Formula; Symmetry; Functional; Remark; Logarithmic derivative of the magnetic moment with respect to volume
V2Co3Al; Cmmm; ML-r²SCAN; -; 1.15
CaMnSi11; C2/m; ML-r²SCAN; -; 2.80
MnAs2S6; C2/c; ML-r²SCAN+U; -; 0.13
CuNi9O10; P-1; ML-r²SCAN+U; -; 0.19
La12Sc6Ta3NiPd; C2/m; ML-r²SCAN; -; 4.52
Dy2CuO4; P-3m1; ML-r²SCAN; 4f moments left out; 0.12
Mn2ZnGa8; P4/mmm; ML-r²SCAN; -; 1.24
Fe6Ge2Sn; P-62m; ML-r²SCAN; -; 0.61